AlIn24Te6As7Se42 in P1, triclinic by ML-r2SCAN+rVV10 -> density-of-states mass of conduction electrons 0.87 m₀